Estimates, from a fitted model

# ML-estimated band gap [electron-volts]; ML-estimated static dielectric constant; ML-estimated volume per atom [Å³]; ML-estimated Debye temperature [K]
V0.3C19.7H6F12N2S2 | 2.1 3.90 11.86 224
MgSb | 0.73 22.7 27.2 248
Cs$_2$Sn$_{0.89}$In$_{0.12}$I$_{5.88}$ | 1.2 8.3 44.6 98.0
lithium chlorate | 8.1 5.7 12.67 352
Sr$_4$Sn$_2$WS$_{10}$ | 1.8 18.8 24.3 240
Ca$_3$Si$_2$S$_{5.6}$O$_{1.4}$ | 4.1 9.4 21.3 358
Cu$_8$SiTe$_6$ | 1.0 13.2 21.6 211
Sb$_2$Se$_{2.85}$S$_{0.15}$ | 1.2 83 27.0 174
Ge2.76Bi0.24As3Se10.5 | 1.6 16.6 26.8 180
orthorhombic Ba$_2$HgS$_3$ (space group No. 62) | 2.4 14.9 28.6 204
S0.7Se0.3 | 2.3 6.7 26.1 162
Ga$_{0.2}$In$_{0.8}$P$_{0.76}$Sb$_{0.24}$ | 1.1 13.7 26.2 283
Pr$_2$EuO$_4$ | 2.0 22.9 15.98 347
Zn$_{0.99}$Ni$_{0.01}$O | 3.3 8.2 12.02 423
BiAuF$_6$ | 3.0 9.3 15.31 174
Tl0.93In0.9Sn0.07Se2 (space group I4/mcm) | 1.5 27.3 27.9 150
Hf$_{0.05}$Se$_{0.95}$S | 2.0 7.9 27.2 148
La0.99Ce0.01F3 | 8.3 13.5 13.78 353
Fe$_2$Ni$_2$Mo$_4$PbO$_{22}$ | 1.7 10.8 14.60 332
Li$_3$LaFe$_4$O$_{12}$ | 0.62 24.8 9.79 605
Tl$_3$Sb$_2$I$_9$ | 1.9 23.6 40.9 106
In$_3$N$_{1.2}$O$_{2.8}$ | 2.0 15.7 13.00 403
V3CoSe10 | 0.55 12.9 21.3 211
K$_{0.98}$Cs$_{0.02}$I | 6.0 4.92 44.5 127